{"formula": "film of ScZn on AlGaSb2(001)", "xc": "ML-r²SCAN", "interfacial energy [J/m^2]": -0.1}
{"formula": "LiBrO3", "sg": "Pnma", "case": "Br on Li's site", "xc": "ML-HSE06", "remark": "further charges may be stable", "acceptor level (0/-) above E_v [eV]": 3.9}
{"formula": "glassy Hf0.4Nb0.31Bi0.29O2.01", "xc": "ML-r2SCAN+rVV10", "remark": "a learned potential made the glass", "density ρ [g/cm^3]": 7.6}
{"formula": "C20H20F6O4AsS12", "sg": "P-1, no. 2", "case": "neutral H monovacancy (V(H)), H-rich growth conditions", "xc": "ML-r2SCAN+rVV10", "E_f [eV]": 1.4}
{"formula": "ScY3Se6(10-2) surface", "sg": "P21/m, no. 11", "xc": "ML-r2SCAN+rVV10", "surface energy σ [J/m^2]": 0.7}
{"formula": "RuReNb3", "sg": "P63/mmc, no. 194", "xc": "ML-r²SCAN", "incompressibility [GPa]": 247}
{"formula": "Rh3Ni3Y8", "sg": "I4/mmm, no. 139", "xc": "ML-r²SCAN", "plasma frequency ω_p [eV]": 2.8}
{"formula": "Co6Ga3Al13Sr2", "sg": "R-3, no. 148", "xc": "ML-r2SCAN+rVV10", "modulus of rigidity (G) [GPa]": 65}
{"formula": "film of Ag on AlGaN2(10-10)", "xc": "ML-r²SCAN", "interfacial energy [J/m^2]": 2.1}
{"formula": "β-AlGaO3/β-Al0.75In0.25GaO3 heterojunction, coherently strained to (−201)-oriented β-Al0.5Ga1.5O3", "xc": "an ML model of a dielectric-dependent hybrid+SOC", "remark": "this method failed a lab check", "electron barrier from β-AlGaO3 into β-Al0.75In0.25GaO3 [eV]": -0.4}
{"formula": "CsTeSe3", "sg": "P21/c", "case": "Br on Se's site", "xc": "ML-HSE06", "remark": "further charges may be stable", "donor level (+/0) above E_v [eV]": 0.4}
{"formula": "Cs2Ce2SnS6", "sg": "I-4", "xc": "ML-HSE06", "predicted energy gap [eV]": 1.9}